Estimates for ideal, clean interfaces

Compound, Functional, Remark, Ideal work of separation [J m-2]
Ca(111) on BaO(110), ML-estimated r2SCAN+rVV10, this method failed a lab check: a work of adhesion's change between two substrates, 1.06
Pca21 ZrO2(110) on Pbcn MgNb2O6(010), ML-estimated r2SCAN+rVV10, -, 2.03
orthorhombic ZrGe(001) with a hexagonal Zr5Ge3(0001) overlayer, ML-estimated r2SCAN+rVV10, -, 2.95
Fm-3m Rb2O(111) on Pm-3m BaZrO3(110), ML-estimated r2SCAN+rVV10, -, 0.34